A fitted model's guesses.

| formula | symmetry | case | theory | remark | result |
|---|---|---|---|---|---|
| Hf3Fe4Al | P4/mmm | - | ML-r2SCAN meta-GGA | - | plasma frequency 3.1 eV |
| AuNaSe₂ | No. 122 | point defect V_Na | ML-r2SCAN with HSE06 band edges | further charges may be stable | transition level above valence band (0/-1) 0.3 eV |
| ZrGa3Al | I4/mmm | - | ML-r2SCAN meta-GGA | - | predicted band gap 0.0 eV |
| Na₂N | No. 44 | - | ML-r2SCAN meta-GGA | - | shear modulus 7 GPa |
| Hf₇H₁₁LaN₁₀O₆ | No. 24 | - | ML-r2SCAN+rVV10 | - | predicted band gap 3.0 eV |
| Co₁₃Mn₁₃H₄₄O₄ | No. 9 | - | ML-r2SCAN+rVV10 | - | energy of formation -0.2 eV per atom |
| Ir | No. 225 | dilute-limit Ti incorporation | ML-r2SCAN meta-GGA | - | heat of solution from its element -2.9 eV |
| amorphous As₅₆Ge₁₄Zr₃₀ | - | - | ML-r2SCAN+rVV10 | a learned potential made the glass | formation energy -0.6 eV/atom |
| tetragonal WSi₂ (110) deposited on monoclinic Nb₂O₅ (100) | - | - | ML-r2SCAN+rVV10 with HSE06 band edges | this method failed a lab check | electron barrier 0.4 eV |
| Bi₀.₅La₀.₅InO₃/CaSn₀.₂₅Hf₀.₇₅O₃ (substrate: KTa₀.₇₅Nb₀.₂₅O₃(001)) | - | - | an ML model of a dielectric-dependent hybrid with spin–orbit coupling | this method failed a lab check | hole barrier from the first layer into the second 1.3 eV |
| amorphous SiO2/HfO2 with an oxide layer of 50% Dy and 50% Ho | - | - | ML-r2SCAN meta-GGA | a learned potential made the glass; this method failed a lab check; the HfO2 is largely crystalline | threshold shift -0.36 V |
| Ga₂AsP (001)/YAu interface | - | - | ML-r2SCAN meta-GGA | - | interface energy -0.5 J/m² |
| V₁₀Zr₃Hf₈O₄₁ | No. 4 | - | ML-r2SCAN+U | - | hole mass 12 m_e |
| GaBe₃Au₂ | No. 166 | - | ML-DFT (PBEsol) | - | resistivity at 300 K 12 μΩ cm |
| Cu₂YO₃F | No. 167 | - | ML-r2SCAN meta-GGA | without LO-TO splitting | top optical phonon 644 cm⁻¹ |
| AmV3O9 | C2/c | (11-2) surface | an ML model of the study of adsorption in HSE06+D4 (starting from r2SCAN's structures) | - | adsorption energy of CO by HSE06+D4 -0.5 eV |